Estimates, from a fitted model

Columns: ML-estimated bulk modulus [GPa]; ML-estimated volume per atom [Å³/atom]; ML-estimated Debye temperature [K]; ML-estimated formation enthalpy [eV per atom]; ML-estimated melting point [K]
GdSiAu3 = 120, 18.87, 190, -0.60, 1420
MgH2SeO5 = 48, 10.55, 440, -1.5, 836
DyIn2S5 = 71, 21.6, 280, -1.2, 1372
Nb(Mo3Se4)2 = 59, 20.1, 230, -0.65, 1479
DyCo4P12 [#204] = 160, 14.04, 600, -0.58, 1579
ZnC4I2N4 = 12, 22.8, 160, 0.27, 488
Fe3Si3B2O12 = 130, 9.99, 640, -2.5, 1505
Nd0.01Y0.99Fe4P12 = 150, 13.87, 680, -0.57, 1568
Os2N [#194] = 390, 11.52, 400, 0.21, 2169
YbO4 [P4/mbm] = 68, 12.53, 320, -1.9, 1099
Be2C0.7Ge0.3 = 150, 8.43, 1200, -0.24, 2080
Sr5MnPb3 = 34, 34.8, 170, -0.51, 1297
GdOs4Sb12 [#204] = 110, 23.4, 260, -0.25, 1521
Nb7B = 200, 16.64, 340, -0.16, 2130
NdTeBr = 36, 32.5, 180, -1.9, 1430
YbSn2Rh2 = 120, 19.77, 220, -0.76, 1611
FeMoAsO7 = 62, 13.71, 360, -1.7, 1165
ZnFe2CoP2Se8 = 39, 22.1, 210, -0.39, 1045
Fe(BrO3)3 = 33, 14.77, 270, -0.25, 577
EuNa0.0285Ag0.9215TeF = 52, 22.2, 190, -2.1, 1351
AuRu2Al9 = 130, 15.82, 410, -0.46, 1439
RuSi2 = 200, 13.81, 600, -0.50, 1839
K3InAu2I4Cl8 = 14, 32.3, 120, -1.1, 538
KOsO3 = 140, 12.69, 410, -1.5, 1596